Surrogate-model predictions

Task: estimate the ML-predicted HSE06 result for a Si atom occupying an Al site beside substitutional Mo on the Al sublattice in α-Al2O3 (remark: shallow levels aren't counted).
Answer: transition level above valence band (-1/-2) 7.01 eV

Task: estimate the ML-predicted HSE06 result for the 1NN complex of interstitial C with Ag substituting for Zn in wurtzite ZnO (remark: shallow levels aren't counted).
Answer: +2/+1 level, VBM-referenced 0.19 eV

Task: estimate the surrogate HSE06 result for Te_As–V_As pair [-4] in GaAs in F-43m (zinc-blende).
Answer: migration barrier 3.25 eV

Q: What does estimated HSE06 give for an As_Be substitution paired with B substituting for Be in wurtzite BeO (remark: shallow levels aren't counted)?
A: The charge transition level (+3/+2) below the conduction band minimum is 7.75 eV.

Task: estimate the ML-estimated HSE06 result for the P-on-W substitution with Na at a site normally held by W as its nearest neighbour in bulk 2H-WSe2.
Answer: defect-pair binding energy for Na_W(-1) + P_W(-1) → Na_W–P_W(-2) 0.76 eV

Task: estimate the surrogate HSE06 result for a single Y atom replacing Ga as a nearest neighbour of the B-on-Ga substitution in zinc-blende GaSb in F-43m.
Answer: binding energy, neutral complex from neutral partners 0.17 eV

Q: What does estimated r2SCAN give for the -6 state of Ca(Zr) diffusing via V(Zr) in ZrO2 in P21/c (monoclinic)?
A: The diffusion barrier is 2.52 eV.

Task: estimate the ML-HSE06 result for the -1 state of H in interstitial configuration in rutile TiO2.
Answer: long-range migration barrier 0.7 eV

Q: What does ML-HSE06 give for the B-on-Ga substitution in the first coordination shell of As on the O sublattice in β-Ga2O3?
A: The binding energy of the pair in charge state +6 is 1.69 eV.

Task: estimate the ML-HSE06 result for a Na interstitial beside a vacant Si site in silicon.
Answer: binding energy (positive if they attract) (v_Si(-1) + Na_i(+1) → v_Si–Na_i(0)) 1.02 eV

Task: estimate the surrogate HSE06 result for Ge on C's site next to interstitial Fe in diamond.
Answer: binding energy of the pair in charge state 0 0.32 eV

Task: estimate the surrogate HSE06 result for the first-neighbour pair formed by Nb on the Si sublattice and substitutional Nb on the Si site in zircon, ZrSiO4.
Answer: complex binding energy with E_F at mid-gap -0.13 eV

Task: estimate the estimated HSE06 result for one Si atom in place of a host In atom and the Cr interstitial side by side in bixbyite In2O3 (remark: shallow levels aren't counted).
Answer: E(+4/+3) − E_VBM 0.99 eV

Task: estimate the ML-HSE06 result for Se on O's site next to Ta on Hf's site in HfO2 in Pca21.
Answer: binding energy of the +7 complex -0.74 eV

Task: estimate the ML-predicted HSE06 result for In on the Si sublattice adjacent to the Au_Si substitutional defect in zinc-blende SiC.
Answer: fixed-charge binding energy (q = +1) 0.33 eV

Q: What does surrogate HSE06 give for the nearest-neighbour configuration of Ta substituting for Ce and an interstitial Mn atom in fluorite CeO2?
A: The pair binding energy at total charge +6 is 0.33 eV.